Surrogate-model predictions

crystal & method & remark & result \\
\hline
hexagonal WC (10-11)/tetragonal IrO2 (110) interface & ML-r²SCAN+rVV10 & - & work of separation (WoS) 3.67 J/m² \\
rhombohedral TlBiS2 (10-14)/cubic CdS (110) interface & ML-r²SCAN+rVV10 & - & work of separation (WoS) 0.72 J/m² \\
W (100) [Im-3m]/rhombohedral MoS2 (0001) interface & ML-r²SCAN+rVV10 & this method failed a lab check: work of separation & work of separation (WoS) 2 J/m² \\
orthorhombic Pt2Ge3 (100)/hexagonal TaB2 (0001) interface & ML-r²SCAN+rVV10 & - & work of separation (WoS) 3.74 J/m² \\
monoclinic TiS3 (001)/cubic PtAs2 (110) interface & ML-r²SCAN+rVV10 & - & work of separation (WoS) 0.53 J/m² \\
hexagonal Be (0001)/monoclinic Lu2Si2O7 (110) interface & ML-r²SCAN+rVV10 & this method failed a lab check: work of separation & work of separation (WoS) 0.85 J/m² \\
cubic Fe (111)/cubic NdMg2 (111) interface & ML-r²SCAN+rVV10 & - & work of separation (WoS) 3.04 J/m² \\
hexagonal YSi2 (10-11)/cubic Fe (110) interface & ML-r²SCAN+rVV10 & - & work of separation (WoS) 3.41 J/m² \\
cubic Rh (110)/orthorhombic Ir2Si (100) interface & ML-r²SCAN+rVV10 & - & work of separation (WoS) 5.17 J/m² \\
hexagonal MoC (10-11)/cubic VIr3 (100) interface & ML-r²SCAN+rVV10 & - & work of separation (WoS) 5.16 J/m² \\
Fm-3m ZrN(100) on P21/c Ag2SiS3(001) & ML-r²SCAN+rVV10 & this method failed a lab check: work of separation & work of separation (WoS) 1.08 J/m² \\
TaN (10-10) [P-6m2]/cubic Sr3BiN (110) interface & ML-r²SCAN+rVV10 & this method failed a lab check: work of separation & work of separation (WoS) 1.06 J/m² \\
cubic PrPt2 (110)/orthorhombic ZrGe (110) interface & ML-r²SCAN+rVV10 & - & work of separation (WoS) 3.27 J/m² \\
orthorhombic HfSi2 (010)/tetragonal ZnAl2Se4 (100) interface & ML-r²SCAN+rVV10 & this method failed a lab check: work of separation & work of separation (WoS) 0.93 J/m² \\
Fm-3m YB12(110) on P63/mmc Ti2GaN(0001) & ML-r²SCAN+rVV10 & - & work of separation (WoS) 5.7 J/m² \\
P63/mmc Zn(0001) on Fm-3m NaI(100) & ML-r²SCAN+rVV10 & this method failed a lab check: work of separation & work of separation (WoS) 0.33 J/m² \\
rhombohedral Sr3V2O8 (0001)/cubic ZrO2 (111) interface & ML-r²SCAN+rVV10 & - & work of separation (WoS) 0.51 J/m² \\
Al(001) on N-ended Ti3AlN(111) (antiperovskite structure) & ML-r²SCAN+rVV10 & this method has passed no lab check, and failed one on pairs that react & interfacial cleavage energy 2.4 J/m² \\
TaN (10-10) [P-62m]/cubic Si (111) interface & ML-r²SCAN+rVV10 & this method failed a lab check: work of separation & work of separation (WoS) 3.18 J/m² \\
cubic Al (111)/rhombohedral CaCO3 (21-34) interface & ML-r²SCAN+rVV10 & this method failed a lab check: work of separation & work of separation (WoS) 0.51 J/m² \\
hexagonal Dy (0001)/hexagonal Ho (10-11) interface & ML-r²SCAN+rVV10 & - & work of separation (WoS) 2.13 J/m² \\
hexagonal SrCuAs (0001)/cubic Na3OCl (100) interface & ML-r²SCAN+rVV10 & - & work of separation (WoS) 1.1 J/m² \\
orthorhombic Sr3As4 (110)/rhombohedral CuCrO2 (1-102) interface & ML-r²SCAN+rVV10 & - & work of separation (WoS) 1.01 J/m² \\
Cmcm ZrSi2(021) on Pnma IrSi(011) & ML-r²SCAN+rVV10 & - & work of separation (WoS) 2.63 J/m² \\